Estimated by a model fitted to DFT

According to ML-predicted HSE06, substitutional Sc on the Ga sublattice paired with Sc in place of one Ga atom in zinc-blende GaP has a fixed-charge binding energy (q = 0) of 0.02 eV. According to ML-estimated HSE06, interstitial C next to interstitial Cu in monoclinic HfO2 has a binding energy of the pair in charge state -1 of 1.5 eV.